Estimates, from a fitted model

For each compound: ML-estimated energy gap [electronvolts]; ML-estimated highest phonon frequency [cm⁻¹]; ML-estimated formation enthalpy [eV/atom]
hexagonal Li₃Ag₂B₆O₁₂F [P6₃/m]: 3.31 1500 -2.33
Ba₅Ru₂ClS₈.₅₅Se₀.₄₅: 1.22 440 -1.70
In₂SrO₆: 3.39 740 -1.73
Ba₂Gd₀.₄Bi₀.₆InTe₅: 1.18 190 -1.25
CsPbBr₁.₀₇Cl₁.₉₃: 2.70 150 -1.58
Bi₂AlSe₂BrF₄: 1.71 510 -1.89
In₂SiPbSe₆: 1.79 450 -0.58
Ca₂Sc₀.₈Fe₀.₂SbO₆: 2.70 750 -2.91
Ho₀.₄₈Lu₀.₅₂VO₄: 3.67 900 -3.15
KAl₀.₃₅Te₁.₆₅O₆: 2.19 870 -1.57
YH₂VO₅: 3.35 2300 -2.43
CuInS₀.₄₈Se₁.₅₂: 1.10 300 -0.54
Gd₂SeS₂: 2.64 280 -2.35
GaSr₂N₂Cl: 2.61 720 -1.37
AlCr0.8Bi0.2S3: 1.44 470 -1.05
GaSe₀.₉₄S₀.₀₆: 2.12 330 -0.89
FeLi₂RbF₆: 3.92 620 -2.95
Cs2SnBr0.3Cl5.7: 4.37 320 -1.79
CdS₄Si₀.₂Ag₂Sn₀.₈: 1.99 450 -0.45
Sn0.11Pb0.89Se: 0.10 50 -0.49
RbMn(ScO2)3: 3.78 700 -3.29
CuBiP₀.₅Nb₁.₅Se₆: 0.95 400 -0.55
Lu₀.₅₂Nd₀.₄₈VO₄: 3.57 900 -3.14
Lu2MnNiS6: 0.79 350 -1.47